Surrogate-model predictions

crystal; space group; system; method; E_b (positive = bound) for (Li_B-Si_N)′ from Li_B′′ + Si_N^• [eV]
BN; F-43m; Li replacing B adjacent to Si replacing N (Li_B–Si_N); estimated HSE06; 2.36